Estimates, from a fitted model

Columns: ML-estimated formation enthalpy [eV/atom]; ML-estimated atomic volume [Å^3]; ML-estimated coefficient of thermal conductivity [W/(m K)]; ML-estimated bulk modulus [GPa]
FeNa2PbS4: -0.8 24 1.5 31.5
Eu2Fe6Mo8O33: -2.1 14.6 2.5 81
Na6MgS4: -1.4 22 2.8 33.5
CRu: 0.11 9.8 73 314
O5V4: -2.5 9.8 7.0 185
K2NaCeCl6: -2.4 30 0.9 20.8
VClGe: -0.8 18.5 3.3 48.1
CaCrS4: -1.1 21 2.2 47.6
SBrF: -0.72 25 1.3 9.7
BaZn8Se2S7: -1.1 21 1.7 64
Co2MgAl: -0.25 12.8 71 136
CrTeBr7: -0.64 32 0.66 12.9
potassium hexahydridoaluminate: -0.32 15.4 2.5 22.1
ZnHfO3: -3.0 11.4 4.9 184
Ca3Ge2Fe: -0.57 24 2.2 55
cesium dibromoiodide: -1.2 39 0.41 8.8
calcium nitride bromide: -1.7 20 3.7 63
Rb2AgInCl6: -1.6 28 0.69 28.6
cubic Ga3Ni (Im-3): -0.31 15.4 33 102
Na3Li2Au2F11: -2.2 12.8 1.2 35.5
Ni2Sn: -0.23 13.5 30 156
potassium tetraiodopalladate: -1.1 42 0.9 10.8
AgBiI3Cl: -0.50 35 0.22 18.2
Cs2TeI5.7Cl0.3: -0.9 44 0.41 13.0
CeBr4O12: -0.52 15.6 1.6 26.8
TeSeO5: -0.9 14.5 3.3 37.0
TiGaPt2: -0.76 15.2 7.7 195
Pd2NAl: -0.66 12.4 22 178
Ta3Nb5: -0.05 18.1 43 179
ZnPbCl6: -1.0 27 0.70 18.8
Cu2Ag3ClO7: -0.39 13.6 0.9 56
NdGa2Pt: -0.9 19.6 14 105